# Output of a DFT surrogate for real and hypothetical materials

ML-DFT (r2SCAN) run on tetragonal Ca₅Sb₂O₂ in P4/mmm, (101) face finished: ionization energy = 3.36 eV
ML-DFT (r2SCAN) run on orthorhombic Zr₃Sr₄O₁₀ in Pbca, (001) face finished: ionization energy = 4.42 eV